MgZnO₂ in Pmc2₁, N_O defect
functional: ML-HSE06
remark: further charges may be stable
E(0/−1) - E_VBM: 2.32 eV

ZnMoTeO₆ in P2₁2₁2, N_O defect
functional: ML-r2SCAN+rVV10 with HSE06 band edges
remark: further charges may be stable
E(0/−1) - E_VBM: 1.29 eV

Mg₂SnSiN₄ in Pmn2₁, C_N defect
functional: ML-DD-RSH-CAM
remark: further charges may be stable
E(0/−1) - E_VBM: 2.57 eV

feldspar-type SrGa₂Si₂O₈, Zn_Ga defect
functional: ML-HSE06
remark: further charges may be stable
E(0/−1) - E_VBM: 1.22 eV

Mg₃Si₂GeSb₆ in I-42d, V_Sb defect
functional: ML-DD-RSH-CAM
remark: further charges may be stable
E(0/−1) - E_VBM: 0.46 eV

Zn2SiS3 in Cmc21, S on Si's site
functional: ML-HSE06
remark: further charges may be stable
E(0/−1) - E_VBM: 1.22 eV

Ag₂O in Pn-3m, F_O defect
functional: ML-HSE06
remark: further charges may be stable
E(0/−1) - E_VBM: 0.97 eV

Ag₃NbSe₂S₂ in Cmm2, Ag_Nb defect
functional: ML-HSE06
remark: further charges may be stable
E(0/−1) - E_VBM: 0.78 eV

CuMgGaSe₃ in Cc, V_Se defect
functional: ML-HSE06
remark: further charges may be stable
E(0/−1) - E_VBM: 1.53 eV

Cu2GeS3 in Cc, S vacancy
functional: ML-r2SCAN with HSE06 band edges
remark: further charges may be stable
E(0/−1) - E_VBM: 0.96 eV

ZnFe5O9 in P21/c, Si on Fe's site
functional: ML-HSE06
remark: further charges may be stable
E(0/−1) - E_VBM: 1.75 eV

SrO₂ in C2/c, Hᵢ defect
functional: ML-r2SCAN with HSE06 band edges
remark: further charges may be stable
E(0/−1) - E_VBM: 1.53 eV

Sr₂GaO₂N in Cmc2₁, N_O defect
functional: ML-r2SCAN with HSE06 band edges
remark: further charges may be stable
E(0/−1) - E_VBM: 1.39 eV

Rb₂Li₂CeTe₄ in C2/m, V_Rb defect
functional: ML-r2SCAN+rVV10 with HSE06 band edges
remark: further charges may be stable
E(0/−1) - E_VBM: 0.26 eV

CdHg₃S₄ in P-43m, S_Cd defect
functional: ML-DD-RSH-CAM
remark: further charges may be stable
E(0/−1) - E_VBM: 1.26 eV

AlPO₄ in P-42₁c, Mg_Al defect
functional: ML-r2SCAN with HSE06 band edges
remark: further charges may be stable
E(0/−1) - E_VBM: 2.33 eV

Rb3Hf3As5Se6 in C2/c, Sr on Rb's site
functional: ML-r2SCAN+rVV10 with HSE06 band edges
remark: further charges may be stable
E(0/−1) - E_VBM: 1.32 eV

LaCuTeS in P21/c, I on S's site
functional: ML-r2SCAN with HSE06 band edges
remark: further charges may be stable
E(0/−1) - E_VBM: 1.28 eV

SrIn₂I₈ in C2/m, Mg_In defect
functional: ML-HSE06
remark: further charges may be stable
E(0/−1) - E_VBM: 0.77 eV

Ga₂Se₃ in P2₁/c, I_Se defect
functional: ML-HSE06
remark: further charges may be stable
E(0/−1) - E_VBM: 1.89 eV

Tl2Zn3S4 in Ibam, Al on Zn's site
functional: ML-HSE06
remark: further charges may be stable
E(0/−1) - E_VBM: 2.23 eV

Al2TeSe2 in Cc, Ti on Al's site
functional: ML-HSE06
remark: further charges may be stable
E(0/−1) - E_VBM: 1.81 eV

CaTi₃O₇ in P2₁/m, V_Ti defect
functional: ML-HSE06
remark: further charges may be stable
E(0/−1) - E_VBM: 1.72 eV

Ba3MgSb2O9 in P63/mmc, Li on Mg's site
functional: ML-r2SCAN with HSE06 band edges
remark: further charges may be stable
E(0/−1) - E_VBM: 0.83 eV